ML estimates.

When Sn3IrPd2Ag3 in P-62m is calculated with ML-r2SCAN, the unscreened Drude plasma energy is 4.4 eV.
We ran ML-r2SCAN on LaAu3Al3 in Pmmn and found that its DFT+SOC formation energy is -0.7 eV/atom.